Neural-network predictions for materials that may not exist.

[ML-r2SCAN+U+rVV10] Cu7 O32 P8 Ru1 in Cm: shear modulus = 36.6 GPa
[ML-HSE06 hybrid DFT] MgCN₂ (magnesium carbodiimide) in R3̄m, copper at the magnesium position (Cu_Mg) (remark: further charges may be stable): transition level above valence band (+1/0) = 0.17 eV
[ML-r2SCAN+rVV10] NaBaGa2 in Pnma, (111) surface: work function = 2.37 eV
[ML-r2SCAN meta-GGA] K3Sr4Ca2Nb9O30 in P4/mmm: mean electron mass = 0.46 m_e
[ML-r2SCAN+rVV10] Na8Cd in I4/mmm, (114) surface: work function = 2.79 eV
[ML-r2SCAN with HSE06's shift] amorphous Te67Al25B8 oxide (remark: a learned potential made the glass; this method failed a lab check): predicted Tauc gap = 3.76 eV
[ML-r2SCAN+rVV10 with HSE06 band edges] Cd1 Cu2 S1 Sn1 Te3 in Cm, aluminum at the tin position (Al_Sn), optimal growth conditions for forming the defect (remark: further charges may be stable): formation energy with Fermi level in mid gap = 0.58 eV
[ML-r2SCAN meta-GGA] As2 Ca1 Ge2 in P4₂mc, evaluated at temperature T = 300 K: isotopically pure lattice thermal conductivity = 1.79 W/(m K)
[ML-HSE06 hybrid DFT] As1 Ga1 S1 Zn1 in R3m, silicon at the arsenic position (Si_As) (remark: further charges may be stable): transition level above valence band (0/-1) = 0.13 eV
[ML-r2SCAN+rVV10] a-GeAsTe (atomic ratio Ge:As:Te = 29:45:26) (remark: a learned potential made the glass): formation energy = 0.09 eV/atom
[ML-HSE06 + spin-orbit coupling] In₀.₁₂₅Al₀.₅₆₂₅Ga₀.₃₁₂₅P/Si interface, (110) orientation, at the in-plane lattice constant of Ge (remark: this method failed a lab check): hole barrier from the first layer into the second = -0.57 eV
[ML-r2SCAN meta-GGA] amorphous FeZrB alloy (atomic ratio Fe:Zr:B = 65:18:17) (remark: a learned potential made the glass): density = 7.16 g/cm³